Estimated by a model fitted to DFT

Cu on B's site next to a vacancy of N in bulk hexagonal BN was studied in surrogate HSE06 (remark: shallow levels aren't counted), where its 0/-1 charge-state transition energy above the VBM equals 2.02 eV.